Predictions of a model fitted to DFT for materials that may not exist (not calculations)

ML-r2SCAN run on TiHg16Ge15As8P24 (P1), (1-11) surface finished: surface energy = 0.59 J/m2
ML-r2SCAN run on TiSnO4 (100) (Cmmm, orthorhombic) finished: ionization energy = 7.68 eV
ML-r²SCAN+rVV10 with HSE06 band edges run on Fm-3m Al(110) on I4/mmm Sr4P2O(110) (remark: this method failed a lab check) finished: φ_Bn = 0.68 eV
ML-r2SCAN run on In4SCl3 (C2221, orthorhombic) finished: formation energy = -0.83 eV/atom
ML-r2SCAN run on Ta2Pt (I4/mcm, tetragonal) finished: plasma energy = 3.90 eV
ML-r²SCAN with hybrid band edges run on amorphous N0.6Zr0.4O1.7 on GaN (remark: a learned potential made the glass; this method failed a lab check) finished: conduction band discontinuity (N0.6Zr0.4O1.7 minus GaN) = 1.51 eV
ML-r2SCAN run on Nb7Ge3 (Pnma) finished: plasma energy = 2.32 eV
ML-r2SCAN run on IrAsSn (Pmn21, orthorhombic) finished: bulk modulus K = 142 GPa